crystal & space group & system & method & remark & result \\
\hline
K3Ca33Sn2Sb22 & Aem2, orthorhombic & - & ML-r2SCAN+rVV10 & - & shear modulus μ 23 GPa \\
Rb2La2IrO7 & P-1 & temperature: 300 & ML-r2SCAN & - & average lattice thermal conductivity κL at 300 K without isotope scattering (Boltzmann transport equation, r2SCAN) 2.0 W m-1 K-1 \\
calcium manganite (1 2 1) & Pnma, orthorhombic & - & ML-r2SCAN+U+rVV10 & - & ionization energy 6.6 eV \\
GaGe2SbTe6 & Cc, monoclinic & - & ML-r2SCAN+rVV10 & - & bulk modulus B0 21 GPa \\
Ca3Sc3Sn4As4Pt4 & I4mm, tetragonal & - & ML-r2SCAN & - & ΔEf -1.0 eV atom⁻¹ \\
double perovskite LiLa2RuO6 & - & - & ML-HSE06 & - & predicted electronic band gap 2.6 eV \\
Ba6PN2F3 & C2/m & - & ML-r2SCAN & - & average electron effective mass 0.6 m_0 \\
Al0.0625Ga0.9375As/Si0.03125Ge0.96875 on GaAs(001) & - & - & ML-HSE06 with spin–orbit coupling & this method failed a lab check & ΔEv (Al0.0625Ga0.9375As relative to Si0.03125Ge0.96875) -0.6 eV \\
GaP0.25As0.75/In0.3125Ga0.6875As0.8125P0.1875 heterojunction, strained to In0.8125Ga0.1875P (001) & - & - & ML-HSE06 with spin–orbit coupling & this method failed a lab check & ΔEv (GaAs0.75P0.25 relative to In0.3125Ga0.6875As0.8125P0.1875) 0.1 eV \\
P21/c SrNb2O6(010)/Pm-3m TlCl(100) junction & - & - & ML-r2SCAN+rVV10 with HSE06 band edges & - & ΔEv (SrNb2O6 relative to TlCl) -2.0 eV \\
AuCa/a-HfO2, with 2 interfacial O atoms per nm² & - & - & ML-r2SCAN & a learned potential made the glass; this method failed a lab check & effective work function (EWF) 3.5 eV \\
aluminum & - & isolated Bi impurity & ML-r2SCAN & - & solution energy relative to the elemental solute 1.9 eV \\
C16H16Cl2GaNO3 & P-1, triclinic & - & ML-r2SCAN+rVV10 and HSE06 & - & static dielectric constant κ 3.9 \\
TaNi2 deposited on ZnO(000-1) & - & - & ML-r2SCAN with HSE06 band edges & this method failed a lab check & n-type SBH 0.2 eV \\
KCaLaSn3Au4 & P-4m2, tetragonal & - & ML-HSE06 & - & predicted electronic band gap 0.0 eV \\
WS2 monolayer–a-P0.5Zr0.5O1.37N0.59 interface & - & - & ML-r2SCAN with hybrid band edges & a learned potential made the glass; this method failed a lab check & conduction band offset (P0.5Zr0.5O1.37N0.59 relative to WS2) 1.3 eV \\